Machine-learning estimates for real and hypothetical materials:

When monoclinic Mg3In2S6 (C2/m) is calculated with ML-HSEsol, the predicted band gap is 2.3 eV.
When 4H-BaSrMn2O6 is calculated with ML-HSE, the predicted band gap is 3.5 eV.
When tetragonal HfTi2N4 (P4_2/mnm) is calculated with ML-HSE, the predicted band gap is 0.1 eV.
When Sb4In2Se9 (P-3c1) is calculated with ML-HSE06+D3, the predicted band gap is 0.3 eV.
We ran ML-HSE on orthorhombic RuOsS4 (P2_12_12) and found that its predicted band gap is 1.2 eV.
We ran ML-HSE on triclinic Cr4O3(AsO4)2 (P-1) and found that its predicted band gap is 3.3 eV.
When Cs3U2O6(AsO4) (C2/c) is calculated with ML-HSE, the predicted band gap is 4.3 eV.
When orthorhombic Sr2SnAlO5 (Ima2) is calculated with ML-HSE, the predicted band gap is 1.8 eV.